Estimates for ideal, clean interfaces

estimated r2SCAN+rVV10 run on cubic ZrRu(100)/CaF2-type NiSi₂(110) finished: separation work = 4.3 J/m^2
estimated r2SCAN+rVV10 run on Cmcm ZrSi2(021) on Pnma IrGe(011) finished: separation work = 2.7 J/m^2
estimated r2SCAN+rVV10 run on cubic ThN(100)/orthorhombic SiS₂(110) (remark: this method failed a lab check: work of separation) finished: separation work = 0.6 J/m^2
estimated r2SCAN+rVV10 run on mullite-type Bi₂Al₄O₉(100)/cubic CuBr(110) finished: separation work = 0.8 J/m^2